# A fitted model's guesses for materials that may not exist

Within ML-r2SCAN+rVV10, the (1 2 0) face of Al12C5S8 in I-4 is found to have an ionization energy of 5.32 eV.
The (1 5 -1) face of N5H20KTa6Cl20 in Cm was studied in ML-r²SCAN, where its ionization energy equals 4.29 eV.